A fitted model's guesses for real and hypothetical materials (not calculations):

When C16H13BF2O3 (P-1, No. 2) is calculated with ML-HSE06, the predicted E_g is 3.24 eV. We ran ML-r²SCAN on Mg2GdRuO6 (magnesium gadolinium ruthenium oxide) (C2/m, No. 12) and found that its shear modulus G is 71 GPa.